Output of a DFT surrogate (not calculations)

ML-r2SCAN+U run on NiSn(MoO4)3 in P-1 finished: largest local spin moment inside an integration sphere = 1.7 Bohr magnetons
ML-r2SCAN+U run on MoMnSb2O8 in Cmmm finished: largest local spin moment inside an integration sphere = 4.0 Bohr magnetons
ML-r2SCAN+U run on Mn2Te3O8 in C2/c finished: largest local spin moment inside an integration sphere = 4.2 Bohr magnetons
ML-DFT (r2SCAN) run on Cr-Be-Ga compound CrBe6Ga in Fmmm finished: largest local spin moment inside an integration sphere = 2.4 Bohr magnetons
ML-DFT (r2SCAN) run on Ca-Cu compound CaCu2 in I4/mmm finished: largest local spin moment inside an integration sphere = 0.2 Bohr magnetons
ML-r2SCAN+U+rVV10 run on WVMg3I10Cl2 in P21/c finished: largest local spin moment inside an integration sphere = 2.7 Bohr magnetons
ML-DFT (r2SCAN) run on Ce-Zn-Sn compound CeZn4Sn8 in I4/mmm finished: largest local spin moment inside an integration sphere = 1.1 Bohr magnetons
ML-DFT (r2SCAN) run on Mn3Si12Ag4Pd13 in I4/mmm finished: largest local spin moment inside an integration sphere = 3.9 Bohr magnetons
ML-DFT (r2SCAN) run on uranium nickel silicide (UNi2Si2) in I4/mmm finished: largest local spin moment inside an integration sphere = 2.1 Bohr magnetons
ML-DFT (r2SCAN) run on Al-Pt-Cu compound Al5Pt6Cu in Immm finished: largest local spin moment inside an integration sphere = 0.3 Bohr magnetons
ML-DFT (r2SCAN) run on V-Sn compound V3Sn in Cmcm finished: largest local spin moment inside an integration sphere = 1.2 Bohr magnetons
ML-DFT (r2SCAN) run on CrTbTeO6 in Cc (remark: 4f moments left out) finished: largest local spin moment inside an integration sphere = 2.3 Bohr magnetons
ML-DFT (r2SCAN) run on Cr-Ni-Rh compound Cr3Ni6Rh2 in P-1 finished: largest local spin moment inside an integration sphere = 2.6 Bohr magnetons
ML-DFT (r2SCAN) run on Y-Cu-Sn compound Y3CuSn3 in C2/m finished: largest local spin moment inside an integration sphere = 0.2 Bohr magnetons
ML-r2SCAN+U run on Ni3Co3Mn2Na8O16 in P1 finished: largest local spin moment inside an integration sphere = 2.6 Bohr magnetons
ML-DFT (r2SCAN) run on Ti2Fe3In in P4/mmm finished: largest local spin moment inside an integration sphere = 2.5 Bohr magnetons